compound & symmetry & functional & heat of formation [eV per atom] \\
\hline
Ca3Y9Co6Si2Au8 & C2/m & ML-r²SCAN & -0.6 \\